A machine-learned model estimated all of the following values to approximate the stated functional; they are not calculations or measurements. Some random noise has been added.

Property: neutral complex binding energy; system: one Sc atom in an interstitial position paired with a single Mn atom replacing Ge at nearest-neighbour distance in SiGe, ordered as zinc blende (the real alloy is random); ML-estimated HSE06 value: 2.5 eV.
The ML-estimated r2SCAN relaxed film-substrate work of separation for In(101) on TaN-ended ε-Fe2N-type Ta2N(-12-11) with Cl impurities at 6.9e14 cm⁻² between them (remark: not checked against measurements) is about 0.14 J/m².
In ML-estimated r2SCAN, the relaxed work of adhesion associated with the interface between Au(111) and B-ended TiB2(0001) (aluminium diboride structure) containing 0.14 ML of B (remark: not checked against measurements) is about 1.46 J/m².
According to ML-estimated r2SCAN, the relaxed film-substrate work of separation for Au(111) bonded to rock salt-type NbC(110) with Mg impurities at 1.2e15 cm⁻² in between (remark: not checked against measurements) equals about 2.9 J/m2.
Entry for a single S interstitial directly beside a substitutional Li atom in silicon: ML-estimated HSE06 pair dissociation energy (energy needed to split the neutral pair into isolated neutral defects) = 3.1 eV.
We report the ML-estimated r2SCAN interfacial segregation energy (energy at the preferred interface site, taking the semiconductor interior as zero) for C on the Ge sublattice placed at the VGe2-on-Ge(110) interface (remark: an idealized interface) as -0.72 eV.
ML-estimated r2SCAN predicts the relaxed film-substrate work of separation for Ti-ended 211 MAX-type Ti2AlC(0001) coated with Zn(0001), with S at an areal density of 12.4 nm^-2 at the boundary (remark: not checked against measurements) to be 0.8 J/m².
The ML-estimated HSE06 functional places the defect binding energy (pair and separate parts all uncharged, positive means bound) for the nearest-neighbour configuration of a single Cu atom replacing Ti and the V_Ti defect in TiO2 (I41/amd) at about -0.8 eV.
System: Ta(110) on Co2Si-type Ni2Si(100) with 1.3e15 B atoms per square centimetre between them (remark: not checked against measurements); functional: ML-estimated r2SCAN; impurity-modified work of separation: 3.66 J/m2.
Estimated work of adhesion (energy per area to part the interface into relaxed surfaces, leaving the impurity where the energy is lower) for the Ga(010)/fluorite-type NiSi2(110) junction incorporating B at a coverage of 1.00 ML (remark: not checked against measurements) (ML-estimated r2SCAN): 1.38 J/m².
The ML-estimated HSE06 prediction for the binding energy (drop in energy from two distant neutral defects to one neutral pair) of a complex of H on a host lattice site and a single Al atom replacing Ge at nearest-neighbour separation in germanium is 0.5 eV.
With exchange and correlation described by ML-estimated r2SCAN, the relaxed adhesion energy (work per area to split the interface, minimized over which surface keeps the impurity) for a layer of Re(0001) on a substrate of Hf-ended SrHfO3(010) (orthorhombic perovskite structure) with N at a coverage of 0.73 ML sandwiched between them (remark: not checked against measurements) is 0.7 J/m².
In ML-estimated r2SCAN, the segregation energy per dopant atom associated with Sn substituting for Si at the interface between PdSi (MnP type) and Si(110) (remark: an idealized interface) is -0.4 eV.
For the Ni(111)/Hf-ended SrHfO3(010) (orthorhombic perovskite structure) interface after the addition of Al at 12.0 atoms per nm² (remark: not checked against measurements), the ML-estimated r2SCAN work of separation (relaxed separated slabs minus the joined interface, per unit area, with the impurity on its preferred side) is 1.1 J/m².
The ML-estimated HSE06 data give the association energy (energy released on pairing, with all species neutral) for a complex of an interstitial Na atom and Bi at a site normally held by O at nearest-neighbour separation in anatase TiO2 as 1.68 eV.
